Rough figures, taken from calculations and perturbed at random

compound  space group  case  theory  remark  result
polar orthorhombic HfO2  -  complex of Al in place of one Hf atom and an O vacancy  approximate HSE06  -  transition level above valence band (-1/-3) 5.61 eV
α-quartz SiO2  -  C_Si-Zr_Si pair  approximate HSE06  C_Si–Zr_Si(-2) has rearranged away from the named sites; the host may rearrange around C_Si–Zr_Si(-2)  location of ε(-1/-2) above the valence band edge 6.01 eV
Hf0.5Zr0.5O2 in hafnia's polar orthorhombic form, with Hf and Zr in alternate (001) planes  -  extra O atom between lattice sites directly beside a single F atom replacing O  approximate HSE06  F_O–O_i(-1) has rearranged away from the named sites; the host may rearrange around F_O–O_i(-3)  transition level above valence band (-1/-3) 5.1 eV
alpha-Al2O3  R-3c  C_O-C_O pair  approximate HSE06  C_O–C_O(+6) may not be converged; C_O–C_O(+4) may not be converged; the host may rearrange around C_O–C_O(+4); a level of C_O–C_O may be missing  energy of the +6/+4 transition above the valence band top 0.19 eV
4H-SiC  -  B on C's site next to a vacancy of C  approximate HSE06  -  ε(+1/0) referenced to the valence band edge 1.76 eV
β-Si3N4  -  P_Si-P_Si pair  approximate HSE06  -  0/-2 level, VBM-referenced 4.44 eV
monoclinic ZrO2  P21/c  complex of substitutional Ca on the Zr site and substitutional Al on the Zr site at nearest-neighbour separation  approximate HSE06  the host may rearrange around Al_Zr–Ca_Zr(0); the host may rearrange around Al_Zr–Ca_Zr(-1)  location of ε(0/-1) above the valence band edge 0.74 eV